{"compound": "Ge/InAlAs (In content 81.25%) on a (001) GaAs substrate", "method": "ML-HSE06 with spin–orbit coupling", "remark": "this method failed a lab check", "hole barrier from the first layer into the second [eV]": 0.38}
{"compound": "AgAsH2Se4", "space_group": "#1", "method": "ML-DFT-r2SCAN", "energy of formation [eV/atom]": -0.07}
{"compound": "C2/m Ni3Sn4(100) on C2/c Nb2O5(100)", "method": "ML-r²SCAN+rVV10", "remark": "this method failed a lab check", "work of separation [J/m²]": 1.32}
{"compound": "ZnCd2Se3", "space_group": "Imm2", "method": "ML-DFT-r2SCAN", "electronic permittivity by r2SCAN": 6.54}